Estimates, from a fitted model

# ML-estimated static dielectric constant
Hf0.2Sn0.8PbO3: 100
Sr4TbB3O10: 11
BiN: 80
Cu2Na3PO6: 7.2
Er4Si5S3O13: 9
BaTe2PbO6: 16
NiAs2S4: 14
Sr4LaB3O10: 11
NaCaEuO4: 13
CoNi0.5K0.5O2: 9
VO2H (space group P212121, No. 19): 12
YZrTaO6: 24
BiMoHWO8 (space group I41/a): 24
K2Zn3O4: 10
DyO3Ti (space group Pnma, No. 62): 15
Zn2Na2Si2O7: 6.9
TaBa3RbB12O24: 7.3
FeInLa2O6 (space group P21/c, No. 14): 26
Hg0.95Mg0.05I: 16
TiDySbS6: 47
Ca3La2B4O12: 13
Nb3Nd2Rb3O12: 23
HoNbTeO6: 20
Eu2KBr5: 7.1